Predictions of a model fitted to DFT for known or invented materials (not simulated directly):

According to ML-HSE06, InBr₂ (space group Pnna) has an electronic permittivity of 3.93. At the ML-HSE06, on the structure from r2SCAN level, Y2MgZrFe2MoO14 (space group I-4) shows an electronic permittivity in HSE06 of 5.24. At the ML-HSE06 level, Hf₃O₇ (space group C2/c) shows an electronic permittivity of 4.19. At the ML-HSE06 level, Mo₃Na₂F₂₀ (space group P3̄) shows an electronic permittivity of 2.17.